Estimates for ideal, clean interfaces

surrogate r2SCAN+rVV10 run on film of CoSi(100) [P2₁3] on CsBr(110) [Pm-3m] (remark: this method failed a lab check: work of separation) finished: work of separation W_sep = 0.46 J m⁻²
surrogate r2SCAN+rVV10 run on Fm-3m Co2MnGa(100) on P63/mmc WSe2(0001) (remark: this method failed a lab check: work of separation) finished: work of separation W_sep = 1.19 J m⁻²
surrogate r2SCAN+rVV10 run on I4/mmm MoSi2(110) on P4/mmm MnAl(001) finished: work of separation W_sep = 3.76 J m⁻²
surrogate r2SCAN+rVV10 run on film of SrNbO₃(010) [Pnma] on CsBr(100) [Pm-3m] (remark: this method failed a lab check: work of separation) finished: work of separation W_sep = 0.52 J m⁻²
surrogate r2SCAN+rVV10 run on film of SnO₂(100) [P4₂/mnm] on KMgF₃(110) [Pm-3m] finished: work of separation W_sep = 1.55 J m⁻²
surrogate r2SCAN+rVV10 run on film of GeSe(001) [Pnma] on AlP(110) [F-43m] finished: work of separation W_sep = 0.74 J m⁻²
surrogate r2SCAN+rVV10 run on film of Co(10-10) [P6₃/mmc] on Nb₄O₅(100) [P4₂/nmc] finished: work of separation W_sep = 3.7 J m⁻²
surrogate r2SCAN+rVV10 run on film of Al(110) [Fm-3m] on Cu₂S(101) [P4₃2₁2] (remark: this method failed a lab check: work of separation) finished: work of separation W_sep = 1.43 J m⁻²
surrogate r2SCAN+rVV10 run on P21/c Pd7Se2(001) on Pnma LaScO3(100) (remark: this method failed a lab check: work of separation) finished: work of separation W_sep = 1.25 J m⁻²
surrogate r2SCAN+rVV10 run on R-3m Bi(01-12) on P6/mmm MgB2(10-11) finished: work of separation W_sep = 1.29 J m⁻²
surrogate r2SCAN+rVV10 run on film of MgF₂(110) [P4₂/mnm] on Ba₃V₂O₈(0001) [R-3m] finished: work of separation W_sep = 0.36 J m⁻²
surrogate r2SCAN+rVV10 run on film of Cu(100) [Fm-3m] on Na(100) [Im-3m] finished: work of separation W_sep = 1.16 J m⁻²
surrogate r2SCAN+rVV10 run on Pm-3m BaSnO3(110) on Pm-3m CsPbF3(110) finished: work of separation W_sep = 1.15 J m⁻²
surrogate r2SCAN+rVV10 run on Pm-3m VTc(111) on Pca21 ZrO2(100) (remark: this method failed a lab check: work of separation) finished: work of separation W_sep = 2.6 J m⁻²
surrogate r2SCAN+rVV10 run on Pnma HfSi(001) on C2/m TaSb2(001) finished: work of separation W_sep = 2.71 J m⁻²
surrogate r2SCAN+rVV10 run on film of CoSi(110) [P2₁3] on HfPdSn(100) [F-43m] (remark: this method failed a lab check: work of separation) finished: work of separation W_sep = 2.64 J m⁻²
surrogate r2SCAN+rVV10 run on Fe(110)/V-terminated V₃Si(111) (A15 structure) (remark: this method has passed no lab check, and failed one on pairs that react) finished: work of separation W_sep = 4.95 J m⁻²
surrogate r2SCAN+rVV10 run on film of YGe(010) [Cmcm] on Pb₂ZrTiO₆(110) [I4mm] [perovskite (100)] (remark: this method failed a lab check: work of separation) finished: work of separation W_sep = 2.76 J m⁻²
surrogate r2SCAN+rVV10 run on I41/amd CaCrO4(101) on Pm-3m Ca3BiN(110) finished: work of separation W_sep = 1.57 J m⁻²
surrogate r2SCAN+rVV10 run on film of Ni(100) [Fm-3m] on IrSi(011) [Pnma] finished: work of separation W_sep = 3.71 J m⁻²
surrogate r2SCAN+rVV10 run on film of YB₄(100) [P4/mbm] on Sm(0001) [P6₃/mmc] finished: work of separation W_sep = 2.68 J m⁻²
surrogate r2SCAN+rVV10 run on film of SrZnF₄(001) [I4₁/a] on SrSb₂O₆(10-12) [P-31m] finished: work of separation W_sep = 1.31 J m⁻²
surrogate r2SCAN+rVV10 run on film of Ir₂Si(100) [Pnma] on NbAs₂(20-1) [C2/m] finished: work of separation W_sep = 3.1 J m⁻²
surrogate r2SCAN+rVV10 run on film of CuGaO₂(11-20) [R-3m] on Ba₄Ta₂O₉(10-12) [P6₃/m] finished: work of separation W_sep = 1.13 J m⁻²
surrogate r2SCAN+rVV10 run on film of Ta₃Al₂C(100) [P4₁32] on CdP₂(010) [Pna2₁] (remark: this method failed a lab check: work of separation) finished: work of separation W_sep = 2.14 J m⁻²
surrogate r2SCAN+rVV10 run on film of BiScO₃(010) [Cc] on LaInO₃(100) [Pnma] finished: work of separation W_sep = 2.08 J m⁻²
surrogate r2SCAN+rVV10 run on film of AlInAs₂(001) [P-4m2] [zincblende (100)] on GaAs(110) [F-43m] finished: work of separation W_sep = 0.8 J m⁻²
surrogate r2SCAN+rVV10 run on film of Ru(0001) [P6₃/mmc] on CsO(011) [Immm] (remark: this method failed a lab check: work of separation) finished: work of separation W_sep = 0.61 J m⁻²
surrogate r2SCAN+rVV10 run on film of Ir(111) [Fm-3m] on YNbO₄(010) [C2/c] (remark: this method failed a lab check: work of separation) finished: work of separation W_sep = 0.89 J m⁻²
surrogate r2SCAN+rVV10 run on I4/mmm In(110) on P63/mmc BaNiO3(11-20) (remark: this method failed a lab check: work of separation) finished: work of separation W_sep = 1.43 J m⁻²
surrogate r2SCAN+rVV10 run on film of LiZn(110) [Fd-3m] on HfS₂(0001) [P-3m1] (remark: this method failed a lab check: work of separation) finished: work of separation W_sep = 0.89 J m⁻²
surrogate r2SCAN+rVV10 run on film of VRh₃(100) [Pm-3m] on Cu₂CdGeSe₄(001) [I-42m] (remark: this method failed a lab check: work of separation) finished: work of separation W_sep = 2.48 J m⁻²